Surrogate-model predictions (not calculations)

According to ML-r2SCAN, Mg2TiCu3Au3 in C2/m has a lowest plasmon of 11.4 eV.